Estimates, from a fitted model

Columns: ML-estimated bandgap [electron-volts]; ML-estimated Young's modulus [GPa]
NaLa2NbO6 = 3.98 130
TiSeCl = 1.39 48
LiGa0.28In0.72Se2 = 2.70 41
Se0.98S0.02 = 1.93 25
MgAg2GeTe4 = 1.06 37
Cs4SbAs3Se7 = 1.60 19
Lu0.94La0.06Bi2IO4 = 2.07 90
HHgI3 (P6_3/mmc) = 2.50 15